formula & symmetry & method & total (electronic + ionic) dielectric constant \\
\hline
MgBiSe$_{2}$I & No. 87 & ML-r2SCAN+rVV10 and PBEsol+U & 21.3 \\
ZrAu$_{2}$PtO$_{5}$ & No. 5 & ML-r²SCAN & 14.7 \\
ZrInCuSeS$_{2}$ & No. 63 & ML-r2SCAN and r2SCAN+rVV10 & 74 \\
C$_{14}$H$_{17}$NO$_{2}$ & No. 4 & ML-r²SCAN & 3.66 \\
Sc$_{2}$GaAs$_{3}$ & No. 9 & ML-r2SCANh & 17.5 \\
Al$_{2}$ScN$_{3}$ & No. 36 & ML-r²SCAN & 11.1 \\
CdAg$_{2}$SiS$_{4}$ & No. 33 & ML-r2SCAN and r2SCAN+rVV10 & 8.6 \\
CoSrP$_{2}$O$_{7}$ & No. 14 & ML-r2SCAN+U and HSE06 & 7.2 \\
Ba8Zr7VO24 & I4/mmm & ML-r²SCAN & 61.7 \\
CuYCeSe$_{3}$ & No. 63 & ML-r²SCAN & 17.7 \\
AlNO4 & P-421c & ML-r²SCAN & 4.11 \\
La$_{2}$P$_{2}$Te$_{6}$ & No. 148 & ML-r2SCAN and r2SCAN+rVV10 & 15.8 \\
Be$_{12}$Sb$_{4}$O$_{21}$ & No. 36 & ML-r2SCAN+D4 & 10.8 \\
C$_{14}$H$_{13}$N$_{5}$O$_{5}$S & No. 2 & ML-r2SCANh & 4.23 \\
sodium chromium disulfide & No. 164 & ML-r2SCAN and PBEsol+U & 11.5 \\
Cd$_{2}$K$_{2}$As$_{3}$P$_{3}$O$_{18}$ & No. 188 & ML-r²SCAN & 7.5 \\
IGaGeO4 & I-4 & ML-r²SCAN & 8.6 \\
WPb$_{4}$ZrO$_{9}$ & No. 154 & ML-r2SCAN+U and HSE06 & 37.1 \\
CdSb$_{4}$Se$_{7}$ & No. 227 & ML-r2SCAN and r2SCAN+rVV10 & 68 \\
Pt35GeS36 & P2/m & ML-r2SCAN and PBEsol+U & 17.4 \\
MoTa$_{2}$O$_{7}$ & No. 1 & ML-r2SCAN, with HSE06's ε∞ & 34.5 \\
Sr3In2As4 & C2/c & ML-r2SCANh & 18.2 \\
ZrTe3As2P2 & Cc & ML-r²SCAN & 17.1 \\
Ac$_{2}$LiRbO$_{4}$ & No. 157 & ML-r²SCAN & 16.2 \\
NaC4Cl8F5 & R-3c & ML-r²SCAN & 3.75 \\
Sc$_{2}$Mn$_{5}$S$_{8}$ & No. 119 & ML-r²SCAN & 8.8 \\
CaGa2AlON3 & R3m, rhombohedral & ML-r2SCANh & 9.7 \\
defect chalcopyrite magnesium gallium selenide & - & ML-r2SCAN and r2SCAN+rVV10 & 8.6 \\
CaAs2Se4 & Pc & ML-r2SCAN and r2SCAN+rVV10 & 16.4 \\
NaMnI$_{3}$·2H$_{2}$O & No. 2 & ML-r2SCAN+U and HSE06 & 7.5 \\
B$_{2}$Ti$_{4}$O$_{11}$ & No. 15 & ML-r²SCAN & 33.6 \\
Sr2Ge3SbRhO12 & C2/c & ML-r²SCAN & 10.3 \\